Values estimated by a neural network for known or invented materials (not simulated directly)

Calculations on CsK3Sc2F10 (P21) with ML-r2SCAN meta-GGA yield an effective mass of a hole (m*h) of 34 m0.